Compound, Space group, Theory, Workfunction [eV]
(001) NbV2Co9 surface, I4/mmm, ML-r²SCAN, 4.49